At the ML-r²SCAN+rVV10 with HSE06 band edges level, monoclinic Bi$_2$In$_4$S$_9$(001) contacted by C49 HfGe$_2$(010) (remark: this method failed a lab check) shows an electron barrier of 0.37 eV.

According to ML-r²SCAN+rVV10 with HSE06 band edges, scheelite HfGeO$_4$(001) contacted by cementite-type Cr$_3$C(011) (remark: this method failed a lab check) has an electron barrier of 1.66 eV.

According to ML-r²SCAN+rVV10 with HSE06 band edges, orthorhombic Sb$_2$S$_3$(100) contacted by L12 ScRh$_3$(111) (remark: this method failed a lab check) has an electron barrier of 0.73 eV.

According to ML-r²SCAN+rVV10 with HSE06 band edges, C2/c Cu6Sn5(001) on P3121 Te(10-10) (remark: this method failed a lab check) has an electron barrier of 0.27 eV.

According to ML-r²SCAN+rVV10 with HSE06 band edges, trigonal GeO$_2$(10$\bar{1}$1) contacted by α-Al(110) (remark: this method failed a lab check) has an electron barrier of 0.32 eV.

According to ML-r²SCAN+rVV10 with HSE06 band edges, Cmcm Nb2B3(010) on Fd-3m Co3O4(100) (remark: this method failed a lab check) has an electron barrier of 1.47 eV.

At the ML-r²SCAN+rVV10 with HSE06 band edges level, Fm-3m NdSe(100) on P21/c Ca3P14(010), fit 3 (remark: this method failed a lab check; 4f levels left out) shows an electron barrier of 0.72 eV.

According to ML-r²SCAN+rVV10 with HSE06 band edges, orthorhombic CaBr$_2$(010) contacted by tetragonal NbAs(001), fit 2 (remark: this method failed a lab check) has an electron barrier of 2.07 eV.

At the ML-r²SCAN+rVV10 with HSE06 band edges level, orthorhombic BaCO$_3$(001) contacted by trigonal Ag$_2$F(01$\bar{1}$1) (remark: this method failed a lab check) shows an electron barrier of 3.84 eV.

At the ML-r²SCAN+rVV10 with HSE06 band edges level, cubic LiI(100) contacted by D03 LaMg$_3$(111) (remark: this method failed a lab check) shows an electron barrier of 1.57 eV.

At the ML-r²SCAN+rVV10 with HSE06 band edges level, ReO3-type ScF$_3$(100) contacted by L12 Ni$_3$Si(111) (remark: this method failed a lab check) shows an electron barrier of 2.59 eV.

According to ML-r²SCAN+rVV10 with HSE06 band edges, monoclinic LuTaO$_4$(010) contacted by α-Ga(100) (remark: this method failed a lab check) has an electron barrier of 0.86 eV.

At the ML-r²SCAN+rVV10 with HSE06 band edges level, hexagonal WS$_2$(0001) contacted by tetragonal MoSi$_2$(110) (remark: this method failed a lab check) shows an electron barrier of 0.49 eV.

According to ML-r²SCAN+rVV10 with HSE06 band edges, tetragonal SnO$_2$(101) contacted by hexagonal WC(10$\bar{1}$0) (remark: this method failed a lab check) has an electron barrier of 0.01 eV.

According to ML-r²SCAN+rVV10 with HSE06 band edges, normal spinel MgIn$_2$S$_4$(100) contacted by tetragonal Co$_2$B(101) (remark: this method failed a lab check) has an electron barrier of 0.50 eV.

According to ML-r²SCAN+rVV10 with HSE06 band edges, P63/mmc PtSb(10-10) on R-3m KHoS2(10-14) (remark: this method failed a lab check; 4f levels left out) has an electron barrier of 1.52 eV.

At the ML-r²SCAN+rVV10 with HSE06 band edges level, rhombohedral BaNiF$_6$(11$\bar{2}$0) contacted by α-Ga(111) (remark: this method failed a lab check) shows an electron barrier of 0.50 eV.

At the ML-r²SCAN+rVV10 with HSE06 band edges level, P6/mmm ScB2(0001) on C2/m MgV2O6(001), fit 2 (remark: this method failed a lab check) shows an electron barrier of 0.43 eV.

At the ML-r²SCAN+rVV10 with HSE06 band edges level, Im-3m W(110) on I-42d MgGeAs2(100) (remark: this method failed a lab check) shows an electron barrier of 0.96 eV.

At the ML-r²SCAN+rVV10 with HSE06 band edges level, tetragonal PtS(101) contacted by A15 W(100) (remark: this method failed a lab check) shows an electron barrier of 0.75 eV.

At the ML-r²SCAN+rVV10 with HSE06 band edges level, Pbam Ti9Se2(010) on I4/mmm Sr2TiO4(001) (remark: this method failed a lab check) shows an electron barrier of 0.07 eV.

According to ML-r²SCAN+rVV10 with HSE06 band edges, Fm-3m Ni(100) on F-43m YPtSb(110) (remark: this method failed a lab check) has an electron barrier of 0.67 eV.

At the ML-r²SCAN+rVV10 with HSE06 band edges level, marcasite-type OsSb$_2$(010) contacted by cubic ScB$_{12}$(100) (remark: this method failed a lab check) shows an electron barrier of 0.07 eV.

At the ML-r²SCAN+rVV10 with HSE06 band edges level, α-SrTa$_2$O$_6$(100) contacted by body-centered cubic K(100) (remark: this method failed a lab check) shows an electron barrier of 0.09 eV.

According to ML-r²SCAN+rVV10 with HSE06 band edges, cubic ZrO$_2$(111) contacted by NaCl-type GdSb(100) (remark: this method failed a lab check; 4f levels left out) has an electron barrier of 0.80 eV.

According to ML-r²SCAN+rVV10 with HSE06 band edges, cubic BAs(110) contacted by hexagonal Be(0001) (remark: this method failed a lab check) has an electron barrier of 1.11 eV.

According to ML-r²SCAN+rVV10 with HSE06 band edges, tetragonal Ba$_2$OTe(001) contacted by B2 HoHg(110), fit 2 (remark: this method failed a lab check; 4f levels left out) has an electron barrier of 0.15 eV.

At the ML-r²SCAN+rVV10 with HSE06 band edges level, P4/mbm V3B2(100) on Imma Zn2SnO4(101) [spinel (111)] (remark: this method failed a lab check) shows an electron barrier of -0.35 eV.

According to ML-r²SCAN+rVV10 with HSE06 band edges, I4/mmm TiAl3(001) on Pna21 BiInO3(100) (remark: this method failed a lab check) has an electron barrier of 1.50 eV.

At the ML-r²SCAN+rVV10 with HSE06 band edges level, orthorhombic ZnCl$_2$(010) contacted by bcc Cr(100) (remark: this method failed a lab check) shows an electron barrier of 1.48 eV.

At the ML-r²SCAN+rVV10 with HSE06 band edges level, α-BaCu$_2$Se$_2$(100) contacted by hexagonal Cr$_2$AlC(10$\bar{1}$0) (remark: this method failed a lab check) shows an electron barrier of 0.90 eV.

At the ML-r²SCAN+rVV10 with HSE06 band edges level, trigonal ThCu$_2$P$_2$(0001) contacted by face-centered cubic Pt(111) (remark: this method failed a lab check) shows an electron barrier of -0.01 eV.